Values estimated by a neural network (not first-principles results)

Im-3m Li(100) on Pm-3m MoTa(110) / ML-r2SCAN+rVV10 (remark: this method failed a lab check) / work of separation: 2.10 J/m²
GeS (P6_3/m) / ML-HSE06 / predicted band gap: 1.64 eV